ML-r2SCAN+U gives infinite-layer LaO2Pd an elastic constant (C13) of 77 GPa.
ML-r2SCAN predicts that C12H14N6O in Cc has an elastic constant (C13) of 10 GPa.